Estimates, from a fitted model

# ML-estimated bandgap [eV]; ML-estimated formation enthalpy [eV/atom]; ML-estimated melting point [K]; ML-estimated Vickers hardness [GPa]; ML-estimated static dielectric constant
NaFe0.69Ti1.31O4, 2.0, -2.68, 1500, 6.8, 20
MgSrSe4Ge, 2.4, -1.24, 1200, 2.45, 10
CoLaN5O10, 2.6, -0.87, 620, 2.47, 6.8
TiCo2InLi3O8, 2.0, -2.10, 1600, 6.8, 16
MoK4O4 (P21/c, #14), 1.8, -1.87, 1100, 2.11, 8
WCuNd2O7, 2.2, -2.80, 1900, 8.3, 20
CsDy2Ag2.8Li0.2Te5, 1.2, -1.02, 1300, 1.42, 14
Rb3In2Br9, 3.4, -1.51, 730, 0.53, 8